Estimates, from a fitted model

# ML-estimated characteristic Debye temperature [kelvins]; ML-estimated melting temperature [kelvin]; ML-estimated modulus of rigidity [GPa]
DyMn2Al2: 366, 1514, 54
Ge4Pt: 304, 914, 48.6
V2Pd6Ni [Fmmm]: 333, 1568, 74
sodium bromite (NaBrO2): 236, 578, 12.4
HoSbRu: 267, 1957, 52
Ca0.25Cu0.75O: 397, 1429, 48.3
NbPbSe2: 162, 1393, 22.8
YFeB2Pd2: 400, 1625, 74
Zr2Bi2TeAs: 233, 1491, 43.4
Ba3Mn4V2Se4O8: 275, 1561, 28.4
BrPd2Sn: 169, 1012, 20.1
CeCdNi5Pt: 305, 1481, 59
hexagonal barium zinc orthosilicate (BaZnSiO4) [P6_3, #173]: 382, 1758, 38.1
YRh0.8Ir0.2Ge: 331, 1905, 64
GdRu3Si2: 393, 2040, 93
K15VPb6O20: 225, 1067, 14.8
Ge20SbTa4 [I4/m]: 341, 1120, 68
Zr3ZnNi3As4: 357, 1623, 66
Cd2Si: 273, 854, 33.3
Nb0.16Mo0.84: 431, 2582, 116
TaPPd: 307, 1780, 77
Ge7As4: 291, 832, 34.2
BaCu2GeSe2S2: 263, 1171, 26.2
LaCo2Cu2C: 319, 1308, 50